Estimates, from a fitted model

Each compound, then its ML-estimated dielectric constant
Ba₅Nb₂Sb₂O₁₅ 24.0
Bi₀.₁₉Y₀.₈₁VO₄ 15.7
Na₃CoPSiO₇ [P2₁/m] 7.4